Values estimated by a neural network for real and hypothetical materials (not calculations).

La31Ti in I4/mmm, tetragonal, neutral La vacancy (V(La)), La-rich growth conditions by ML-r2SCAN => formation energy 0.97 eV
a-Si0.45Mg0.42Ta0.13O1.65 by an ML model of a learned potential => dens. 3.48 g/cm³